Properties predicted by machine learning for known or invented materials (not simulated directly)

an ML model of the study of adsorption in HSE06+D4 (starting from r2SCAN's structures) predicts that the (110) surface of zinc blende GeSn has a H2O adsorption energy (HSE06+D4) of -0.6 eV.

ML-r2SCAN+rVV10 predicts that BL NiHBr (remark: this method failed a lab check) has a work of separation of 0.25 J/m2.

ML-r2SCAN predicts that cobalt-zirconium-boron-phosphorus glass (58 at.% Co, 17 at.% Zr, 3 at.% B and 22 at.% P) (remark: a learned potential made the glass; the modulus is about 15% above a fully relaxed glass's) has a Young's modulus (Y) of 163 GPa.

ML-r2SCAN predicts that the (010) surface of orthorhombic Au3NiY2 in Pmm2, No. 25 has a workfunction of 4.2 eV.

an ML model of a dielectric-dependent hybrid + spin-orbit coupling predicts that LaAl0.5Lu0.5O3/KTa0.75Nb0.25O3 on PrScO3(001) (remark: this method failed a lab check) has a conduction-band edge of KTa0.75Nb0.25O3 above that of LaAl0.5Lu0.5O3 of -3.2 eV.

ML-r2SCAN gives monoclinic NiBa2Ge2 in P21/m, No. 11 a Drude plasma energy ħΩ_p of 2.3 eV.

ML-HSE06 + spin-orbit coupling predicts that the GaSb0.1875As0.8125–AlAs heterointerface grown on GaAs0.1875P0.8125(110) (remark: this method failed a lab check) has a valence-band edge of GaAs0.8125Sb0.1875 above that of AlAs of 1.0 eV.

ML-r2SCAN, quasi-harmonic to first order gives boron subarsenide (B6As) an average linear CTE at 300 K (r2SCAN) of 3 ×10⁻⁶ K⁻¹.